Estimates for ideal, clean interfaces

ML-predicted r²SCAN+rVV10 predicts that a rhombohedral Ga2O3(0001)/orthorhombic Si2N2O(010) stack has an interface separation energy of 2.55 J/m^2.

ML-predicted r²SCAN+rVV10 predicts that an antiperovskite Na3OCl(110)/rhombohedral B6P(10-11) stack has an interface separation energy of 1.64 J/m^2.

ML-predicted r²SCAN+rVV10 gives a tetragonal SrNb4O6(001)/cubic MgRh2O4(100) stack (remark: this method failed a lab check: work of separation) an interface separation energy of 3.3 J/m^2.

ML-predicted r²SCAN+rVV10 predicts that a cubic ZnAl2O4(111)/trigonal GeO2(10-10) stack has an interface separation energy of 2.39 J/m^2.

ML-predicted r²SCAN+rVV10 gives a half-Heusler LiAlSi(100)/monoclinic Ga2O3(100) stack an interface separation energy of 1.08 J/m^2.

ML-predicted r²SCAN+rVV10 predicts that a hexagonal Be(0001)/hexagonal Tm(0001) stack has an interface separation energy of 3.2 J/m^2.

ML-predicted r²SCAN+rVV10 predicts that a hexagonal GaN(10-10)/tetragonal MgSiAs2(100) stack has an interface separation energy of 1.76 J/m^2.

ML-predicted r²SCAN+rVV10 gives P63mc AlN(0001)B on P-3m1 PtS2(0001) an interface separation energy of 0.9 J/m^2.